# Values estimated by a neural network for real and hypothetical materials (not calculations)

ML-r²SCAN predicts that a neutral P vacancy in ThPSe [P4/nmm] (P-rich) has an E_form of 1.1 eV.